# Approximate values from a learned model (not first-principles results)

Q: What does ML-DFT-r2SCAN give for amorphous SiO2/HfO2 with an oxide layer of 50% Ba and 50% Ti (remark: a learned potential made the glass; this method failed a lab check; the HfO2 is largely crystalline)?
A: The ΔV_T is -0.78 V.

Q: What does ML-DFT-r2SCAN give for amorphous SiO2/HfO2 with an oxide layer of Ga (remark: a learned potential made the glass; this method failed a lab check; the HfO2 is largely crystalline)?
A: The ΔV_T is 0.13 V.

Task: estimate the ML-DFT-r2SCAN result for a-SiO₂/a-HfO₂ (oxide layer: 75% Po + 25% In) (remark: a learned potential made the glass; this method failed a lab check; the HfO2 is largely crystalline).
Answer: ΔV_T -0.72 V

Q: What does ML-DFT-r2SCAN give for a-SiO₂/a-HfO₂ (oxide layer: 75% Ho + 25% Ga) (remark: a learned potential made the glass; this method failed a lab check; the HfO2 is largely crystalline)?
A: The ΔV_T is -0.27 V.

Task: estimate the ML-DFT-r2SCAN result for a-SiO₂/a-HfO₂ (oxide layer: 75% W + 25% Ti) (remark: a learned potential made the glass; this method failed a lab check; the HfO2 is largely crystalline).
Answer: ΔV_T -0.19 V

Q: What does ML-DFT-r2SCAN give for a-SiO₂/a-HfO₂ (oxide layer: 50% Al + 50% Te) (remark: a learned potential made the glass; this method failed a lab check; the HfO2 is largely crystalline)?
A: The ΔV_T is -0.37 V.

Task: estimate the ML-DFT-r2SCAN result for a-SiO₂/a-HfO₂ (oxide layer: 75% Mg + 25% Zr) (remark: a learned potential made the glass; this method failed a lab check; the HfO2 is largely crystalline).
Answer: ΔV_T -0.28 V

Q: What does ML-DFT-r2SCAN give for a-SiO₂/a-HfO₂ (oxide layer: 75% Be + 25% U) (remark: a learned potential made the glass; this method failed a lab check; the HfO2 is largely crystalline)?
A: The ΔV_T is 0.04 V.

Task: estimate the ML-DFT-r2SCAN result for a-SiO₂/a-HfO₂ (oxide layer: 75% P + 25% Nd) (remark: a learned potential made the glass; this method failed a lab check; the HfO2 is largely crystalline).
Answer: ΔV_T -0.49 V

Q: What does ML-DFT-r2SCAN give for amorphous SiO2/HfO2 with an oxide layer of 50% Li and 50% Sc (remark: a learned potential made the glass; this method failed a lab check; the HfO2 is largely crystalline)?
A: The ΔV_T is -0.59 V.

Task: estimate the ML-DFT-r2SCAN result for the a-SiO₂/a-HfO₂ interface with UO_x interlayer (U dose 10.9×10¹⁴ cm⁻²) (remark: a learned potential made the glass; this method failed a lab check; the HfO2 is largely crystalline).
Answer: ΔV_T -0.26 V

Q: What does ML-DFT-r2SCAN give for a-SiO₂/a-HfO₂ (oxide layer: 75% La + 25% Sm) (remark: a learned potential made the glass; this method failed a lab check; the HfO2 is largely crystalline)?
A: The ΔV_T is -0.61 V.

Task: estimate the ML-DFT-r2SCAN result for a-SiO₂/a-HfO₂ (oxide layer: 50% Li + 50% Yb) (remark: a learned potential made the glass; this method failed a lab check; the HfO2 is largely crystalline).
Answer: ΔV_T -0.65 V

Q: What does ML-DFT-r2SCAN give for a-SiO₂/a-HfO₂ (oxide layer: 50% B + 50% V) (remark: a learned potential made the glass; this method failed a lab check; the HfO2 is largely crystalline)?
A: The ΔV_T is -0.19 V.

Task: estimate the ML-DFT-r2SCAN result for a-SiO₂/(La,Zr)O_x/a-HfO₂ (interlayer with La:Zr = 50:50 and 3.6×10¹⁴ cations cm⁻²) (remark: a learned potential made the glass; this method failed a lab check; the HfO2 is largely crystalline).
Answer: ΔV_T -0.40 V

Q: What does ML-DFT-r2SCAN give for amorphous SiO2/HfO2 with an oxide layer of 75% La and 25% Gd (remark: a learned potential made the glass; this method failed a lab check; the HfO2 is largely crystalline)?
A: The ΔV_T is -0.61 V.